| compound | space group | method | interband ε2 (0.5 eV) |
|---|---|---|---|
| Ho₄Sc₆CdRh₅Se₁₃ | P3m1, #156 | ML-r2SCAN | 13 |
| Ta₆SBi | Pm-3, #200 | ML-r2SCAN | 53 |
| Ni₃PtSi₄ | Pmm2, #25 | ML-r2SCAN | 37 |
| BaCu₈As₄ | I4/m, #87 | ML-r2SCAN | 28 |
| BaPr2Cu2 | Cmmm | ML-r2SCAN | 65 |
| Cu₇Sn₃Te₂PtS₁₀ | R3c, #161 | ML-r2SCAN | 14 |
| PtCo2 | Cmcm | ML-r2SCAN | 71 |
| Zr₃GaSi₆Ni₅As₂ | P-4m2, #115 | ML-r2SCAN | 47 |
| V₂Ru₅B₂As | P4/mbm, #127 | ML-r2SCAN | 25 |
| TiNb₇ | R-3m, #166 | ML-r2SCAN | 95 |
| Ga4Ag6P5Ir5 | Cmmm | ML-r2SCAN | 40 |
| BaMg₉Ga₂ | I4₁/amd, #141 | ML-r2SCAN | 93 |
| NiPt4Zn2Sn | P4/mmm | ML-r2SCAN | 61 |
| CaTaIn | P63/mmc | ML-r2SCAN | 33 |
| ScTi2Pd3 | Cmmm | ML-r2SCAN | 87 |
| NiFe2Zn | I-4m2 | ML-r2SCAN | 38 |